Estimated by a model fitted to DFT

alpha-Al2O3 in R-3c, P on O's site next to Y on Al's site / ML-predicted HSE06 / complex binding energy (positive means attraction) for (P_O–Y_Al)[4+] from P_O[4+] + Y_Al[0]: 1.25 eV
monoclinic HfO2 in P2_1/c, Cd–As defect pair (Cd_Hf–As_Hf) / ML-predicted HSE06 / complex binding energy (positive means attraction) for (As_Hf–Cd_Hf)[3-] from As_Hf[-] + Cd_Hf[2-]: -0.06 eV